Properties predicted by machine learning for possibly hypothetical materials (not first-principles results)

With ML-r2SCAN, we obtain for LaZnCuGeS2 [No. 61] (absolute temperature 300 K) a phonon frequency at which cumulative κ_lat reaches 50% of the total of 38.6 cm^-1.